Surrogate-model predictions

orthorhombic BaAu₂P₄(001) on top of tetragonal NiF₂(110) by ML-predicted r2SCAN+rVV10 → work of separation 0.62 J/m²
cubic TbHg(100) on top of cubic LuMg(100) by ML-predicted r2SCAN+rVV10 → work of separation 2.84 J/m²
NaCl-type NdTe(100) on top of cubic LaSb(100) by ML-predicted r2SCAN+rVV10 → work of separation 1.41 J/m²
PbFCl-type BaHCl(001) on top of tetragonal CsAgO(110) by ML-predicted r2SCAN+rVV10 → work of separation 0.2 J/m²
bcc Cs(100) on top of trigonal MgBe₂N₂(101̄1) by ML-predicted r2SCAN+rVV10 (remark: this method failed a lab check: work of separation) → work of separation 0.22 J/m²
orthorhombic AlInN₂(010) [wurtzite (10-10)] on top of orthorhombic BiVO₄(010) by ML-predicted r2SCAN+rVV10 → work of separation 1.12 J/m²
tetragonal Ni₂B(101) on top of cubic TiIr₃(110) by ML-predicted r2SCAN+rVV10 → work of separation 5.11 J/m²
η′-Cu₆Sn₅(110) on top of hexagonal Mg(101̄1) by ML-predicted r2SCAN+rVV10 → work of separation 1.77 J/m²